Surrogate-model predictions

Task: estimate the ML-HSE06 result for the complex formed by substitutional P and a vanadium interstitial in diamond cubic silicon (remark: shallow levels aren't counted).
Answer: (+2/+1) level relative to the valence band maximum 0.49 eV

Q: What does estimated HSE06 give for substitutional Sn on the C site and one Al atom in place of a host C atom on neighbouring sites in 4H-SiC [P63mc]?
A: The defect-pair binding energy for Al_C(0) + Sn_C(0) → Al_C–Sn_C(0) is 0.56 eV.

Q: What does surrogate HSE06 give for the Y_Hf-V_Hf pair in HfZrO4 [Pc] (an ordered alloy)?
A: The binding energy of the complex formed via Y_Hf(0) + v_Hf(0) → Y_Hf–v_Hf(0) is 0.86 eV.

Task: estimate the ML-estimated r2SCAN result for Ge_int^+4 in zinc-blende ZnSe.
Answer: migration enthalpy 1.62 eV

Task: estimate the ML-predicted HSE06 result for the Fe_Al-Zn_Al complex in α-Al2O3 (remark: shallow levels aren't counted).
Answer: -2/-3 ionization level above the VBM 7.93 eV

Q: What does ML-predicted HSE06 give for a Ni interstitial beside substitutional Sc on the Ti sublattice in tetragonal SrTiO3 (remark: shallow levels aren't counted)?
A: The location of ε(+1/0) above the valence band edge is 1.91 eV.

Q: What does surrogate HSE06 give for the Li interstitial next to Na at a site normally held by Hf in monoclinic HfO2?
A: The binding energy (positive if they attract) (Na_Hf(-3) + Li_i(+1) → Na_Hf–Li_i(-2)) is 1.47 eV.

Q: What does surrogate HSE06 give for Be on In's site next to Mg on In's site in bixbyite In2O3?
A: The complex binding energy with E_F at mid-gap is 0.24 eV.

Q: What does ML-predicted r2SCAN give for O-site Te with an adjacent O vacancy carrying total charge +2 in ZrO2 [P42/nmc] (tetragonal)?
A: The migration enthalpy is 2.46 eV.

Task: estimate the ML-estimated HSE06 result for iron substituting for gallium paired with yttrium substituting for gallium in wurtzite GaN [P63mc].
Answer: binding energy (positive if they attract) (Fe_Ga(0) + Y_Ga(0) + h⁺ → Fe_Ga–Y_Ga(+1)) 0.13 eV

Task: estimate the ML-estimated HSE06 result for Zr at a site normally held by Si immediately neighbouring a single Ni interstitial in hafnon (HfSiO4) (remark: shallow levels aren't counted).
Answer: +2/+1 transition level relative to the CBM (downward) 4.69 eV

Task: estimate the ML-estimated HSE06 result for the Sc-on-Mg substitution paired with the Co_i defect at nearest-neighbour distance in rock-salt MgO (remark: shallow levels aren't counted).
Answer: thermodynamic charge transition level (+1/0) from the valence band 5.38 eV

Task: estimate the ML-estimated HSE06 result for a nearest-neighbor pair of a Be atom at an interstitial site and C replacing an O atom in cuprite Cu2O (remark: shallow levels aren't counted).
Answer: ε(+1/0) referenced to the valence band edge 0.27 eV

Task: estimate the ML-estimated HSE06 result for W substituting for La paired with Zn occupying one La site at nearest-neighbour distance in hexagonal La2O3 (remark: shallow levels aren't counted).
Answer: ε(+2/+1) − E_V 2.93 eV

Task: estimate the surrogate HSE06 result for the nearest-neighbour pair of Ca at a site normally held by Zn and the F interstitial in crystalline InGaZnO4, with Ga and Zn ordered in rows.
Answer: binding energy with pair and constituents neutral 0.58 eV

Task: estimate the ML-estimated HSE06 result for Be at a B site beside As replacing a N atom in bulk hexagonal BN.
Answer: binding energy (positive if they attract) (Fermi level at the conduction band's bottom) -0.06 eV

Q: What does ML-r2SCAN give for Ru on interstitial sites [+1] in C [Fd-3m] (diamond-cubic)?
A: The migration enthalpy is 3.27 eV.

Task: estimate the ML-estimated HSE06 result for the Se_As-Li_i pair in zinc-blende GaAs.
Answer: complex binding energy with E_F at mid-gap -0.42 eV

Q: What does ML-HSE06 give for Sn on Si's site next to Zr on Si's site in beta-Si3N4 (remark: shallow levels aren't counted)?
A: The +1/0 ionization level above the VBM is 0 eV.

Q: What does ML-estimated HSE06 give for Ti on Ge's site next to W on Ge's site in α-quartz GeO2 [P3121]?
A: The pair binding energy for a Fermi level at mid-gap is 0.26 eV.

Q: What does surrogate HSE06 give for Mo substituting for Ga paired with the Be interstitial at nearest-neighbour distance in β-Ga2O3 [C2/m] (remark: shallow levels aren't counted)?
A: The transition level for +5/+4 relative to the VBM is 0.92 eV.

Q: What does estimated HSE06 give for one Mg atom in place of a host Al atom adjacent to As on the N sublattice in wurtzite AlN (remark: shallow levels aren't counted)?
A: The thermodynamic +3/+2 level above the valence band is 0.66 eV.

Q: What does ML-predicted HSE06 give for interstitial N in the first coordination shell of interstitial O in α-quartz SiO2?
A: The Fermi-level-dependent binding energy at the valence band's top is 0.53 eV.

Task: estimate the ML-predicted r2SCAN result for interstitial Cu atoms with charge -1 in SiGe (ordered zinc-blende).
Answer: energy barrier for diffusion (excluding formation) 0.63 eV

Q: What does surrogate HSE06 give for one Y atom in place of a host Ce atom directly beside a vacancy left by a missing O atom in cubic CeO2?
A: The energy released by the reaction Y_Ce(0) + v_O(+2) → Y_Ce–v_O(+2) is 0.45 eV.

Task: estimate the estimated r2SCAN result for interstitial Au atoms with charge -1 in CdTe (zinc-blende).
Answer: hopping barrier for long-range diffusion 0.71 eV

Q: What does ML-estimated r2SCAN give for diffusing Ti interstitials [+2] in ZnO (wurtzite)?
A: The hopping barrier for long-range diffusion is 1.09 eV.

Task: estimate the ML-estimated r2SCAN result for migration of interstitial gallium in BeO [P63mc] (wurtzite, charge +3).
Answer: kinetic barrier to long-range diffusion 1.46 eV